Neural-network predictions (not simulated directly)

ML-HSE06 hybrid DFT run on Zn4CdS5 [R3m] finished: predicted E_gap with SO coupling = 2.69 eV
ML-r2SCAN meta-GGA run on NbPt5Al4 [Pmmm] finished: predicted E_gap with SO coupling = 0.00 eV
ML-r2SCANh run on Mn23HgSb8(BO3)8 [P-6m2] finished: predicted E_gap with SO coupling = 0.48 eV
ML-HSE06 hybrid DFT run on AsAgO3 [Pnma] finished: predicted E_gap with SO coupling = 2.02 eV
ML-HSE06 hybrid DFT run on C12H10BrFN2O2 [P-1] finished: predicted E_gap with SO coupling = 3.53 eV
ML-r2SCAN meta-GGA run on YMgIn4Pt4 [R3] finished: predicted E_gap with SO coupling = 0.00 eV
ML-HSE06 hybrid DFT run on La3ZnCdPd6Cl33F4 [P-1] finished: predicted E_gap with SO coupling = 2.25 eV
ML-HSE06 hybrid DFT run on LiKS [P4/nmm] finished: predicted E_gap with SO coupling = 4.15 eV